Every entry in this file is a machine-learned estimate of what the listed functional would return, not a calculated or measured result. Some random noise has been added.

We consider an added sodium atom on top of the layer and an extra lithium atom on the monolayer on neighbouring sites in monolayer WS2 (remark: all defects neutral), for which the ML-HSE06 hybrid DFT pair binding energy is 1.2 eV.
When a Zn–Zr defect pair (Zn<sub>i</sub>–Zr<sub>i</sub>) in 4H-SiC is treated with ML-HSE06 hybrid DFT, the E<sub>b</sub> (neutral defects, isolated defects minus complex) is about 1.5 eV.
In this work, the complex binding energy (neutral pair from neutral constituents, positive = bound) for a hydrogen–tungsten defect pair (H_O–W_i) in monoclinic zirconia (P21/c, monoclinic) at the ML-HSE06 hybrid DFT level is 2.3 eV.
The ML-HSE06 hybrid DFT prediction for the binding energy (positive if they attract) (between neutral defects) of interstitial Mo next to interstitial Zr in zinc-blende InP (F-43m) is about 1.2 eV.
Our ML-HSE06 hybrid DFT estimate of the E_b for neutral defects (positive means attraction) for Sc on Ga's site next to Y on Ga's site in zinc-blende GaP (F-43m) is 0.4 eV.
With the ML-HSE06 hybrid DFT functional, the binding energy Eb for neutral defects (positive means attraction) for a defect pair of a Ni interstitial and a Bi substitutional on In in CuAu-I ordered In0.5Ga0.5As (ordered arrangement of the alloy atoms) works out to 0.5 eV.
Within ML-HSE06 hybrid DFT, the binding energy for neutral pair from neutral constituents (energy cost of separating the pair) for the complex formed by C replacing P and Cl replacing P in zinc-blende indium phosphide comes to 1.64 eV.
The predicted E_b for neutral pair from neutral constituents (positive if bound) for Ba on W's site next to S on Se's site in 2H-WSe2 (P63/mmc), using ML-HSE06 hybrid DFT, is 0.07 eV.
Result for F on O's site next to interstitial Fe in MgO (Fm-3m), ML-HSE06 hybrid DFT level, pair binding energy (positive means attraction) for neutral defects: 1.2 eV.
If ML-HSE06 hybrid DFT is used for a nearest-neighbor Ca(Mo)–B(Mo) pair in 2H-molybdenum(IV) sulfide (P6_3/mmc), the resulting binding energy (positive if they attract) (between neutral defects) is 1.19 eV.
Question: For a pair made of germanium at the lanthanum position and the tantalum interstitial in rhombohedral AlLaO₃ (R3̄c), what is the pairing energy (neutral pair from neutral constituents, > 0 is attractive) in ML-HSE06 hybrid DFT? Answer: about 5.4 eV.
For a system consisting of a Zn–H defect pair (Zn_{Si}–H_{O}) in zircon-type O₄SiZr, the ML-HSE06 hybrid DFT binding energy (positive if they attract) (between neutral defects) is 2.8 eV.
Within ML-HSE06 hybrid DFT, the binding energy (positive if they attract) (between neutral defects) for the Zn_Mg-Au_i associate in cubic MgO (magnesia) (Fm-3m, cubic) comes to 1.39 eV.
The ML-HSE06 hybrid DFT value of the binding energy (positive if bound) for neutral pair from neutral constituents for a Si_O-Cr_i pair in rutile SnO2 is about 1.0 eV.
System: the complex formed by a vanadium atom occupying a Be lattice site and a Ge atom occupying a Be lattice site in wurtzite BeO (#186); functional: ML-HSE06 hybrid DFT; pair binding energy (neutral defects, isolated defects minus complex): 0.0 eV.
Note on a copper interstitial defect paired with palladium incorporated on the zinc sublattice (Cu_i–Pd_Zn) in zinc-blende ZnS: binding energy (positive if they attract) (between neutral defects) with ML-HSE06 hybrid DFT is about 1.5 eV.
ML-HSE06 hybrid DFT | the P_O–C_O complex in tetragonal GeO2 | complex binding energy for neutral defects (positive means attraction) | 2.6 eV
At the ML-HSE06 hybrid DFT level, the pairing energy (> 0 is attractive) for neutral defects for a complex of Y on the Zr site and a Pd interstitial in monoclinic zirconium dioxide (P21/c) is 4.86 eV.
